Values estimated by a neural network for known or invented materials (not first-principles results).

Formula, Space group, Case, Theory, Ionization energy [eV]
CaSc2Te2S2, P2/m, (111) surface plane, ML-r²SCAN+rVV10, 5.19
CdGaPS, R3m, (11-20) surface plane, ML-r2SCAN meta-GGA, 5.88
Sr3CdO4, Cmmm, (201) surface, ML-r2SCAN meta-GGA, 3.90
Al2GeO5, Pnma, (010) surface plane, ML-r2SCAN meta-GGA, 8.24
BeSiAsSb, Cc, (010) surface, ML-r2SCAN meta-GGA, 5.04
YMgI5, C2/m, (110) surface, ML-r2SCAN meta-GGA, 6.77
Ge(SiO3)2, P21/c, (011) surface, ML-r2SCAN meta-GGA, 8.18
Rb4PtTe2Br2, Cmmm, (110) surface, ML-r²SCAN+rVV10, 3.34